- CdMgOS in P63mc, hexagonal: ML-DFT (r2SCAN) electron polaron binding energy E_p 41 meV